Within ML-r²SCAN, Ba2Mg3Ir [R-3m] is found to have an imaginary part of the dielectric constant due to interband transitions at 1 eV of 29. Ta3W4Mo2 [P-3m1] was studied in ML-r²SCAN, where its imaginary part of the dielectric constant due to interband transitions at 1 eV equals 36. Within ML-r²SCAN, Cu2Pd3 [#164] is found to have an imaginary part of the dielectric constant due to interband transitions at 1 eV of 35. Within ML-r²SCAN, Pt3NiSr2Ge4 [#115] is found to have an imaginary part of the dielectric constant due to interband transitions at 1 eV of 36. Within ML-r²SCAN, Ru5Sc6As [#71] is found to have an imaginary part of the dielectric constant due to interband transitions at 1 eV of 33. Ni2Pd3Ir [P4/mmm] was studied in ML-r²SCAN, where its imaginary part of the dielectric constant due to interband transitions at 1 eV equals 59. BiCaSrN2 [#47] was studied in ML-r²SCAN, where its imaginary part of the dielectric constant due to interband transitions at 1 eV equals 2.3. Within ML-r2SCAN+rVV10, CaPtBi2 [Cmcm] is found to have an imaginary part of the dielectric constant due to interband transitions at 1 eV of 30. ZrGeSn [#63] was studied in ML-r²SCAN, where its imaginary part of the dielectric constant due to interband transitions at 1 eV equals 31. Pd3BaSb [#74] was studied in ML-r²SCAN, where its imaginary part of the dielectric constant due to interband transitions at 1 eV equals 19. Y2InS2 [P4/mbm] was studied in ML-r²SCAN, where its imaginary part of the dielectric constant due to interband transitions at 1 eV equals 12. Within ML-r2SCAN+rVV10, ZrLa2CaAs4 [#123] is found to have an imaginary part of the dielectric constant due to interband transitions at 1 eV of 12. La3Pt2Ir7 [R-3m] was studied in ML-r²SCAN, where its imaginary part of the dielectric constant due to interband transitions at 1 eV equals 52. BiNa8 [#139] was studied in ML-r²SCAN, where its imaginary part of the dielectric constant due to interband transitions at 1 eV equals 21. PdCa5Se2 [#55] was studied in ML-r²SCAN, where its imaginary part of the dielectric constant due to interband transitions at 1 eV equals 19. Ga5Zn6Ca3 [#59] was studied in ML-r²SCAN, where its imaginary part of the dielectric constant due to interband transitions at 1 eV equals 33. W2TaAs2 [#127] was studied in ML-r²SCAN, where its imaginary part of the dielectric constant due to interband transitions at 1 eV equals 32. Within ML-r²SCAN, TiSc3 [#194] is found to have an imaginary part of the dielectric constant due to interband transitions at 1 eV of 29. GaCuPtPd [#216] was studied in ML-r²SCAN, where its imaginary part of the dielectric constant due to interband transitions at 1 eV equals 13. Within ML-r²SCAN, BaZn3Ga3Ag2 [I222] is found to have an imaginary part of the dielectric constant due to interband transitions at 1 eV of 44. Within ML-r²SCAN, PdCoMo2 [#123] is found to have an imaginary part of the dielectric constant due to interband transitions at 1 eV of 63. Ba48As7P16Se [P42/mmc] was studied in ML-r2SCAN+rVV10, where its imaginary part of the dielectric constant due to interband transitions at 1 eV equals 3.8. SrV [Cmcm] was studied in ML-r²SCAN, where its imaginary part of the dielectric constant due to interband transitions at 1 eV equals 22. AgNiRb2As4 [#123] was studied in ML-r²SCAN, where its imaginary part of the dielectric constant due to interband transitions at 1 eV equals 11. RhGdTe [#156] was studied in ML-r²SCAN, where its imaginary part of the dielectric constant due to interband transitions at 1 eV equals 9. Within ML-r²SCAN, HoAuIn [P-62m] is found to have an imaginary part of the dielectric constant due to interband transitions at 1 eV of 31. Within ML-r²SCAN, CuPd3Ni4 [#107] is found to have an imaginary part of the dielectric constant due to interband transitions at 1 eV of 46. Within ML-r²SCAN, AlFe2Au4Sr [#166] is found to have an imaginary part of the dielectric constant due to interband transitions at 1 eV of 40. BiAuEr [#189] was studied in ML-r²SCAN, where its imaginary part of the dielectric constant due to interband transitions at 1 eV equals 27. AlAu3Sr4 [#47] was studied in ML-r²SCAN, where its imaginary part of the dielectric constant due to interband transitions at 1 eV equals 21. Zn8Nb7Sc [#166] was studied in ML-r²SCAN, where its imaginary part of the dielectric constant due to interband transitions at 1 eV equals 42. Pd3TiSc2 [#65] was studied in ML-r²SCAN, where its imaginary part of the dielectric constant due to interband transitions at 1 eV equals 25.